Estimates from a network trained on simulations for possibly hypothetical materials (not calculations)

compound & space group & system & theory & remark & result \\
\hline
amorphous gallium-germanium-silicon-sulfur (7 at.% Ga, 47 at.% Ge, 5 at.% Si and 41 at.% S) & - & - & ML-r2SCAN+D3 & a learned potential made the glass & energy of formation -0.19 eV per atom \\
C$_{30}$H$_{32}$N$_{2}$ & #2 & - & ML-r2SCAN+rVV10 & - & formation energy per atom -0.03 eV per atom \\
As$_{2}$S$_{3}$ & #14 & Zn-on-As substitution (Zn$_{As}$) & ML-HSE06 hybrid DFT & further charges may be stable & (0/-) charge transition level above the VBM 0.79 eV \\
LuAlMoO$_{6}$ & #33 & at a temperature of 300 K & ML-r2SCAN+U & - & κ$_{lat}$ without phonon-isotope scattering 5.7 W/m·K \\
YCdInSe$_{3}$ & #63 & - & ML-HSE06 hybrid DFT & - & clamped-ion dielectric permittivity ε(∞) 7.74 \\
Mg28Ti3Al3Zn14 & Amm2 & - & ML-DFT (PBEsol) & - & ρ(300 K) 47 μΩ-cm \\
NbNi$_{4}$ & #87 & - & ML-r2SCAN meta-GGA & - & G 86 GPa \\
ZrMo2 & Fd-3m & (331) surface & an ML model of the study of adsorption in HSE06 (starting from r2SCAN's structures) & - & E$_{ads}$(H) from HSE06 -1.05 eV \\
ordered Sr$_{0.75}$Ba$_{0.25}$O & #221 & interstitial Ba (Ba$_{i}$) & an ML model of the study of a defect (r2SCAN, against HSE06's band edges, with one trapped carrier's self-interaction removed) & further charges may be stable & defect formation energy at mid-gap under the most favorable growth conditions 3.93 eV \\
SrAl$_{2}$Cl$_{8}$ & #13 & - & ML-r2SCAN+rVV10 & - & m$_{e}$* 0.47 m_0 \\
monocarbonate AFm (Ca$_{4}$Al$_{2}$(CO$_{3}$)(OH)$_{12}$·5H$_{2}$O) & - & - & ML-r2SCAN+rVV10 & - & bulk modulus 53 GPa \\
crystalline MoTaN$_{2}$ gate electrode on amorphous HfO$_{2}$ & - & - & ML-r2SCAN meta-GGA & a learned potential made the glass; this method failed a lab check & EWF 4.55 eV \\
MoRu$_{2}$Co$_{2}$ & #166 & - & ML-DFT-LDA & - & formation energy per atom 0.05 eV per atom \\
Si0.59375Ge0.40625/Si on Si0.25Ge0.75(110) & - & - & ML-HSE06+SOC & this method failed a lab check & barrier height for electrons going from Si$_{0.59375}$Ge$_{0.40625}$ to Si -0.26 eV \\
amorphous Hf59Sr32Ti9 oxide & - & - & ML-r2SCAN+rVV10 & a learned potential made the glass & Young's modulus E 101 GPa \\
Sc$_{3}$V$_{7}$Ag$_{9}$BO$_{27}$ & #15 & - & ML-r2SCAN+U & without LO-TO splitting & highest optical phonon frequency at Γ 974 1/cm \\